# Surrogate-model predictions for known or invented materials (not simulated directly)

When non-crystalline Sn-In-O (cation ratio Sn:In = 74:26) is calculated with ML-DFT (r2SCAN) (remark: a learned potential made the glass), the total dielectric constant (electronic + ionic) is 15.0. We ran ML-DFT (r2SCAN) on non-crystalline Ge–As–S (47 at.% Ge, 26 at.% As and 27 at.% S) (remark: a learned potential made the glass) and found that its total dielectric constant (electronic + ionic) is 19.9. We ran ML-DFT (r2SCAN) on non-crystalline TiInOx (Ti:In = 52:48) (remark: a learned potential made the glass) and found that its total dielectric constant (electronic + ionic) is 22.9. We ran ML-DFT (r2SCAN) on amorphous Si34Te47S19 (remark: a learned potential made the glass) and found that its total dielectric constant (electronic + ionic) is 8.5. When non-crystalline zirconium tantalum oxide (Ta/(Zr+Ta) = 0.06) is calculated with ML-DFT (r2SCAN) (remark: a learned potential made the glass), the total dielectric constant (electronic + ionic) is 24.2. When non-crystalline TaBInOx (Ta:B:In = 51:33:16) is calculated with ML-DFT (r2SCAN) (remark: a learned potential made the glass), the total dielectric constant (electronic + ionic) is 12.8. When non-crystalline Ge–As–S (11 at.% Ge, 28 at.% As and 61 at.% S) is calculated with ML-DFT (r2SCAN) (remark: a learned potential made the glass), the total dielectric constant (electronic + ionic) is 7.6. We ran ML-DFT (r2SCAN) on non-crystalline WTaSiSnOx (W:Ta:Si:Sn = 40:27:21:12) (remark: a learned potential made the glass) and found that its total dielectric constant (electronic + ionic) is 10.0.